Properties predicted by machine learning for known or invented materials:

1. C<sub>12</sub>H<sub>10</sub>Cl<sub>2</sub>B<sub>2</sub> in P-1: ML-r2SCAN+rVV10 energy separation between the two highest valence bands 0.13 eV
2. Ba2NbN3 in C2/c: ML-r²SCAN energy separation between the two highest valence bands 0.00 eV
3. Li2B3O4N in Cmc21: ML-r²SCAN energy separation between the two highest valence bands 0.04 eV
4. Cl1 H1 Hf1 Se1 in R3m: ML-r2SCAN+rVV10 energy separation between the two highest valence bands 0.75 eV